According to ML-r2SCAN+rVV10, a-Si$_{0.82}$K$_{0.18}$O$_{1.73}$ (remark: a learned potential made the glass) has an elastic modulus of 49.7 GPa. At the ML-r2SCAN+rVV10 level, Hf7ZrNi2Te12As2 (Pnma) shows a bulk modulus K of 52 GPa. At the ML-r2SCAN meta-GGA level, Zr12Zn2Ni5Ru5 (P3) shows a modulus of elasticity in shear of 54 GPa. At the ML-r2SCAN meta-GGA level, monoclinic InV (P2$_1$/m) shows a plasma energy of 2.50 eV. According to ML-r2SCAN meta-GGA, hexagonal Nb$_4$GeC$_2$S (P-6m2) has a plasma energy of 4.86 eV. According to ML-HSE06 with spin–orbit coupling, the Al$_x$Ga$_{1-x}$As (x = 0.75)/AlAs heterojunction on a (110) Al$_{0.75}$Ga$_{0.25}$P substrate (remark: this method failed a lab check) has a band offset CBM(AlAs) − CBM(Al$_{0.75}$Ga$_{0.25}$As) of -0.14 eV. According to ML-HSE06 with spin–orbit coupling, GaAs0.125Sb0.875/In0.6875Al0.125Ga0.1875As0.1875P0.8125 on AlSb(001) (remark: this method failed a lab check) has a band offset VBM(GaAs$_{0.125}$Sb$_{0.875}$) − VBM(In$_{0.6875}$Al$_{0.125}$Ga$_{0.1875}$As$_{0.1875}$P$_{0.8125}$) of 0.64 eV. According to ML-r2SCAN meta-GGA, rhombohedral HfTh$_7$O$_{16}$ (R-3m) has a formation enthalpy of -3.92 eV/atom.